# A fitted model's guesses for possibly hypothetical materials (not simulated directly)

Task: estimate the ML-r²SCAN result for orthorhombic YIn4N5(001) (space group Pnma, no. 62).
Answer: ionization potential 4.90 eV

Task: estimate the ML-r²SCAN result for tetragonal Sc4Ti3O12(001) (space group P-42m, no. 111).
Answer: ionization potential 6.74 eV

Q: What does ML-r²SCAN+rVV10 give for the (001) surface of C8H24N2O4S (space group P42/nmc)?
A: The ionization potential is 4.97 eV.

Q: What does ML-r²SCAN+rVV10 give for orthorhombic K3CaNi2Br9(102) (space group Pnma, no. 62)?
A: The ionization potential is 6.03 eV.

Task: estimate the ML-r²SCAN+rVV10 result for rhombohedral BaIn2Se4(0001) (space group R-3m, no. 166).
Answer: ionization potential 5.42 eV

Q: What does ML-r²SCAN give for monoclinic Y3LuV4O16(21-1) (space group P21/c, no. 14)?
A: The ionization potential is 7.36 eV.

Task: estimate the ML-r²SCAN result for the (001) surface of RbMgPO4 (space group P21).
Answer: ionization potential 5.53 eV

Q: What does ML-r²SCAN give for monoclinic SAs(001) (space group C2/m, no. 12)?
A: The ionization potential is 5.27 eV.

Task: estimate the ML-r²SCAN result for orthorhombic BaTb2S4(100) (space group Pnma, no. 62) (remark: 4f levels left out).
Answer: ionization potential 4.62 eV

Task: estimate the ML-r²SCAN result for tetragonal KBa4As3O(001) (space group I4/mcm, no. 140).
Answer: ionization potential 1.95 eV

Task: estimate the ML-r²SCAN result for triclinic CaPdVO5(011) (space group P-1, no. 2).
Answer: ionization potential 6.26 eV

Task: estimate the ML-r²SCAN+rVV10 result for trigonal ordered Zn0.5Cd0.5Te(02-21) (space group P3, no. 143).
Answer: ionization potential 5.47 eV

Q: What does ML-r²SCAN give for the (010) surface of Ba2Ta2O7 (space group C2/m)?
A: The ionization potential is 5.34 eV.

Task: estimate the ML-r²SCAN result for tetragonal NaMnVO4(001) (space group P4/nmm, no. 129).
Answer: ionization potential 3.76 eV

Task: estimate the ML-r²SCAN+rVV10 result for monoclinic SmBi3S6(10-1) (space group P21/m, no. 11) (remark: 4f levels left out).
Answer: ionization potential 5.21 eV

Task: estimate the ML-r²SCAN result for tetragonal SrMgSbBr(102) (space group P4/nmm, no. 129).
Answer: ionization potential 4.07 eV

Task: estimate the ML-r²SCAN+rVV10 result for orthorhombic CuPdAuS3(001) (space group P212121, no. 19).
Answer: ionization potential 5.62 eV

Task: estimate the ML-r²SCAN+rVV10 result for orthorhombic CsRbTe3(010) (space group Cmc21, no. 36).
Answer: ionization potential 3.36 eV

Task: estimate the ML-r²SCAN+rVV10 result for tetragonal RbFeTe2(110) (space group I-42d, no. 122).
Answer: ionization potential 4.45 eV

Task: estimate the ML-r²SCAN+U result for monoclinic ZnWO4(21-1) (space group P2/c, no. 13).
Answer: ionization potential 7.86 eV

Q: What does ML-r²SCAN give for monoclinic Sr2Ge3O8(10-1) (space group C2/m, no. 12)?
A: The ionization potential is 6.33 eV.

Q: What does ML-r²SCAN give for orthorhombic As4S(103) (space group Pmma, no. 51)?
A: The ionization potential is 4.99 eV.

Q: What does ML-r²SCAN give for monoclinic BiNF3(11-1) (space group C2/c, no. 15)?
A: The ionization potential is 8.02 eV.

Q: What does ML-r²SCAN give for orthorhombic LiCoGeO4(010) (space group Pnma, no. 62)?
A: The ionization potential is 5.96 eV.